ML estimates for possibly hypothetical materials.

crystal  symmetry  case  theory  remark  result
Rb2AgGa3Te6  C2/c  temperature: 300  ML-DFT (r2SCAN)  -  average LTC at 300 K excluding isotope scattering, from r2SCAN Boltzmann transport calculations 0.31 W/mK
Pd3Pt2  I4/mmm, tetragonal  (103) surface plane  ML-DFT-PBEsol  -  surface formation energy 2.0 J m-2
Zn4MnO5  R3m, rhombohedral  -  ML-DFT (r2SCAN)  -  average LTC at 300 K excluding isotope scattering, from r2SCAN Boltzmann transport calculations 29 W/mK
Ni(111) on BaWO4(001) (scheelite structure)  -  -  ML-r²SCAN+rVV10 with HSE06 band edges  -  Schottky barrier Φ_n 2.1 eV
Bi14Mo5O36  C2, monoclinic  hydrogen in an interstitial position  ML-hybrid DFT (HSE06)  further charges may be stable  acceptor ionization energy (0/-) 3.3 eV
monolayer ZrNCl on HfTe2  -  -  ML-r²SCAN+rVV10 with HSE06 band edges  this method failed a lab check  Schottky barrier Φ_n 0.3 eV
Ba3Y4Co2O12  P21, monoclinic  at 300 kelvin  ML-r²SCAN+U  -  isotopically pure lattice thermal conductivity 1.8 W/mK
La2NiPdAs4  Amm2, orthorhombic  -  ML-DFT (r2SCAN)  -  modulus of rigidity 44 GPa